Surrogate-model predictions

At the ML-r²SCAN+rVV10 level, Pt(100) grown on BaSiF$_{6}$(10$\bar{1}$0) (remark: this method failed a lab check: work of separation) shows a W$_{sep}$ of 0.3 J/m2.